{"compound": "6H-SiC (000-1) with a lithium overlayer", "method": "ML-r2SCAN with HSE06 band edges", "remark": "this method failed a lab check", "barrier height Φ_Bn [eV]": 2.11}
{"compound": "silicon (001) with a ZrGa2 overlayer", "method": "ML-r2SCAN with HSE06 band edges", "remark": "this method failed a lab check", "barrier height Φ_Bn [eV]": 0.23}
{"compound": "AlGaSb2 (001) with a molybdenum monoboride overlayer", "method": "ML-r2SCAN with HSE06 band edges", "remark": "this method failed a lab check", "barrier height Φ_Bn [eV]": 0.50}
{"compound": "silicon (111) with a Ca5Au2 overlayer, with interfacial S", "method": "ML-r2SCAN with HSE06 band edges", "remark": "this method failed a lab check", "barrier height Φ_Bn [eV]": 0.52}
{"compound": "InAlAs2 (001) with a Ti3Pd5 overlayer", "method": "ML-r2SCAN with HSE06 band edges", "remark": "this method failed a lab check", "barrier height Φ_Bn [eV]": 0.54}
{"compound": "cadmium selenide (0001) with an YGa6 overlayer", "method": "ML-r2SCAN with HSE06 band edges", "remark": "this method failed a lab check", "barrier height Φ_Bn [eV]": -0.41}
{"compound": "β-Ga2O3 (010) with an erbium monosulfide overlayer", "method": "ML-r2SCAN with HSE06 band edges", "remark": "this method failed a lab check; 4f levels left out", "barrier height Φ_Bn [eV]": 0.15}
{"compound": "4H-SiC (0001) with a calcium monosilicide overlayer", "method": "ML-r2SCAN with HSE06 band edges", "remark": "this method failed a lab check", "barrier height Φ_Bn [eV]": 0.79}